| Formula | Space group | Case | Method | Remark | Result |
|---|---|---|---|---|---|
| MoSe2 | R3m | substitutional N on the Se site | ML-r2SCAN+rVV10 with HSE06 band edges | further charges may be stable | (0/-) level relative to the valence band maximum 0.19 eV |
| Mn3Sn | I4/mmm | - | ML-r2SCANh | - | predicted VBM–CBM gap 0.00 eV |
| LiYAl4Si4O16 | Pnma | - | ML-r2SCAN | - | incompressibility 140 GPa |
| C14H6Br4F4I2N6 | P-1 | - | ML-r2SCAN+rVV10 | - | elastic shear modulus 5.6 GPa |
| PtGe2 contact to N-terminated diamond(110) | - | - | ML-r2SCAN with HSE06 band edges | this method failed a lab check | n-type Schottky barrier 2.26 eV |
| La2Se3 | R-3m | (0001) facet | ML-r2SCAN+rVV10 | - | ionization potential 6.89 eV |
| a-Mg–Hf–Si–O (33.3 at.% Mg, 6.7 at.% Hf, 4.4 at.% Si and 55.6 at.% O) | - | - | ML-r2SCAN+rVV10 | a learned potential made the glass | Young's modulus of elasticity 128 GPa |
| ordered Ta0.5Nb0.5 | Cmmm | (2 0 1) facet | ML-r2SCAN | - | WF 4.20 eV |
| YSnSbO6 | Cmmm | temperature: 300 | ML-r2SCAN | - | mean κ_lat at 300 K with no phonon–isotope scattering (r2SCAN phonon BTE) 20.4 W/m·K |
| Sr3Ca3Ni2O8 | P2_1/m | for T = 300 K | ML-r2SCAN+U | - | isotope-pure lattice thermal conductivity (LTC) 4.4 W/m·K |
| MgGaTlO4 | Cmcm | (130) surface | ML-r2SCAN | - | ionization potential 6.28 eV |
| AgGa2AsS2 | I-4m2 | neutral Ag vacancy, Ag-rich conditions | ML-r2SCAN+rVV10 | - | formation enthalpy 0.53 eV |